Output of a DFT surrogate for materials that may not exist:

| formula | theory | W_ad (unrelaxed) [J/m2] |
|---|---|---|
| monolayer Bi2Te3 on Bi(0001) | ML-r2SCAN+rVV10 | 0.34 |
| ZrS2 monolayer in contact with Mo(111) | ML-r2SCAN+rVV10 | 2.56 |
| WSe2 monolayer in contact with Pt(100) | ML-r2SCAN+rVV10 | 1.27 |
| GaSe monolayer in contact with Sb(0001) | ML-r2SCAN+rVV10 | 0.22 |
| BiOCl monolayer in contact with TaC(100) | ML-r2SCAN+rVV10 | 0.48 |
| Sb2Te3 monolayer in contact with Pb(111) | ML-r2SCAN+rVV10 | 0.45 |
| MoSi2N4 monolayer in contact with NbS2 | ML-r2SCAN+rVV10 | 0.32 |
| PtTe2 monolayer in contact with NiAl(110) | ML-r2SCAN+rVV10 | 1.08 |
| ZrSe3 monolayer in contact with RhTe2 | ML-r2SCAN+rVV10 | 0.34 |
| MoSSe monolayer (S side down) in contact with Ti(11-20) | ML-r2SCAN+rVV10 | 5.00 |
| PtSe2 monolayer in contact with Y(0001) | ML-r2SCAN+rVV10 | 3.20 |
| SnSe2 monolayer in contact with Sb(0001) | ML-r2SCAN+rVV10 | 0.30 |